Neural-network predictions for real and hypothetical materials:

compound	method	density (d) [g/cm3]
amorphous aluminum tellurium lanthanum oxide (Te/(Al+Te+La) = 0.19, La/(Al+Te+La) = 0.17)	an ML model of a learned potential	4.1
a-Se-Te-Sb-Si (35 at.% Te, 13 at.% Sb and 6 at.% Si, balance Se)	an ML model of a learned potential	4.9
Ga-As amorphous alloy (24 at.% As, balance Ga)	an ML model of a learned potential	4.8
amorphous Sb oxynitride with 37% N	an ML model of a learned potential	5.1
a-SiTaON (18.8 at.% Si, 14.2 at.% Ta, 55 at.% O and 12.1 at.% N)	an ML model of a learned potential	4.6
a-Te-Sb-Ga-Ge (25 at.% Sb, 14 at.% Ga and 13 at.% Ge, balance Te)	an ML model of a learned potential	5.6
amorphous Al61Si34Mg5 oxide	an ML model of a learned potential	2.6
a-As-Te-Sb-Se (23 at.% Te, 15 at.% Sb and 12 at.% Se, balance As)	an ML model of a learned potential	5.2
amorphous Sb23Si15As56P6	an ML model of a learned potential	4.7
amorphous Si7As5Te67Se21	an ML model of a learned potential	5.1
amorphous As33Ge13Ga11S43	an ML model of a learned potential	3.6
a-Te-Se (22 at.% Se, balance Te)	an ML model of a learned potential	5.6
amorphous tellurium magnesium titanium oxide (Mg/(Te+Mg+Ti) = 0.4, Ti/(Te+Mg+Ti) = 0.08)	an ML model of a learned potential	4.3
amorphous silicon tantalum titanium oxide (Ta/(Si+Ta+Ti) = 0.27, Ti/(Si+Ta+Ti) = 0.1)	an ML model of a learned potential	3.6
a-LaSiCaON (18.6 at.% La, 15.2 at.% Si, 8.5 at.% Ca, 39.2 at.% O and 18.5 at.% N)	an ML model of a learned potential	4.7
amorphous aluminum silicon titanium oxide (Si/(Al+Si+Ti) = 0.36, Ti/(Al+Si+Ti) = 0.03)	an ML model of a learned potential	2.6
amorphous strontium yttrium titanium oxide (Y/(Sr+Y+Ti) = 0.39, Ti/(Sr+Y+Ti) = 0.04)	an ML model of a learned potential	4.4
amorphous Al57Si28La15 oxide	an ML model of a learned potential	3.3
a-SiLaON (21.9 at.% Si, 16.5 at.% La, 48.1 at.% O and 13.6 at.% N)	an ML model of a learned potential	4.5
a-TaSiTiON (15.8 at.% Ta, 14.8 at.% Si, 2.3 at.% Ti, 53.7 at.% O and 13.4 at.% N)	an ML model of a learned potential	5.0
a-Te-As-Se (18 at.% As and 14 at.% Se, balance Te)	an ML model of a learned potential	5.4
a-Te-As-Si-S (25 at.% As, 14 at.% Si and 7 at.% S, balance Te)	an ML model of a learned potential	4.7
amorphous aluminum tantalum silicon oxide (Ta/(Al+Ta+Si) = 0.2, Si/(Al+Ta+Si) = 0.12)	an ML model of a learned potential	4.1
amorphous Sr61Se39 oxide	an ML model of a learned potential	4.2